Compound, Theory, Remark, Unrelaxed W_ad [J/m²]
a-SiO2–crystalline Ir3Cu interface, ML-r²SCAN, a learned potential made the glass, 0.54
a-HfSiO4–Hf interface, ML-r²SCAN, a learned potential made the glass, 2.96
Mo3Sb on amorphous Al2O3, ML-r²SCAN, a learned potential made the glass, 0.56
"a-Al2O3–crystalline Hf3Ni interface, with 4.5 O/nm² at the interface", ML-r²SCAN, a learned potential made the glass, 3.25
a-HfO2–crystalline Mo3Zn interface, ML-r²SCAN, a learned potential made the glass, 2.22
"a-ZrO2–HfRu interface, with 4.5 O/nm² at the interface", ML-r²SCAN, a learned potential made the glass, 4.24
a-Al2O3–largely disordered Al3Sc interface, ML-r²SCAN, a learned potential made the glass, 2.18
a-HfO2–crystalline RuZn interface, ML-r²SCAN, a learned potential made the glass, 1.31
"a-ZrO2–crystalline PdN interface, with 2 O/nm² at the interface", ML-r²SCAN, a learned potential made the glass, 2.46
a-HfSiO4–Hf3Pt interface, ML-r²SCAN, a learned potential made the glass, 2.88
a-ZrO2–Pt3Bi interface, ML-r²SCAN, a learned potential made the glass, 0.55
"a-ZrO2–largely disordered BaMo interface, with 2 O/nm² at the interface", ML-r²SCAN, a learned potential made the glass, 3.13
crystalline Ta3TiN4 on amorphous HfO2, ML-r²SCAN, a learned potential made the glass, 1.28
a-HfSiO4–Pb interface, ML-r²SCAN, a learned potential made the glass, 0.15
a-HfSiO4–V3Ba interface, ML-r²SCAN, a learned potential made the glass, 2.05
a-Al2O3–crystalline NbC interface, ML-r²SCAN, a learned potential made the glass, 1.24